Estimates for ideal, clean interfaces

Fm3̄m niobium nitride (100)/Pm3̄m MgAu(100) stack by ML-r2SCAN+rVV10 => W_sep 2.5 J/m2
I4/mmm molybdenum disilicide (001)/I4/mmm La₂BiO₂(103) stack by ML-r2SCAN+rVV10 => W_sep 1.5 J/m2
Cmc2₁ tungsten diphosphide (010)/Pnma Cr₃C(011) stack by ML-r2SCAN+rVV10 => W_sep 3.8 J/m2
P42/mnm IrO2(100) on Pm-3m CoGa(111) by ML-r2SCAN+rVV10 => W_sep 3.2 J/m2
P6₃mc molybdenum mononitride (101̄1)/P6₃/mmc chromium aluminum carbide (0001) stack by ML-r2SCAN+rVV10 => W_sep 4.5 J/m2
P6₃/mmc hafnium(101̄1)/P6₃/mmc carbon(0001) stack by ML-r2SCAN+rVV10 => W_sep 1.2 J/m2
titanium(0001)–B-terminated molybdenum diboride (0001) (rhombohedral molybdenum diboride structure) interface by ML-r2SCAN+rVV10 (remark: this method has passed no lab check, and failed one on pairs that react) => W_sep 7.6 J/m2
P2₁/m Pt₆Si₅(001)/Pnnm Ti₂Se(110) stack by ML-r2SCAN+rVV10 => W_sep 3.7 J/m2
Pm-3m AuZn(100) on R-3m CaGa2As2(11-20) by ML-r2SCAN+rVV10 (remark: this method failed a lab check: work of separation) => W_sep 1.6 J/m2
P6₃/mmc palladium monotelluride (101̄0)/P4/mmm platinum manganese (001) stack by ML-r2SCAN+rVV10 => W_sep 2.3 J/m2
Cmcm zirconium digermanide (010)/P4/nmm calcium hydride chloride (001) stack by ML-r2SCAN+rVV10 (remark: this method failed a lab check: work of separation) => W_sep 0.7 J/m2
P6̄m2 molybdenum phosphide (101̄1)/Pmmn Cu₃Sn(001) stack by ML-r2SCAN+rVV10 => W_sep 2.6 J/m2